Compound, Space group, Theory, Electron density of states mass [m_e]
YbMnGa5O10, P21/c, ML-r2SCAN+U, 15.1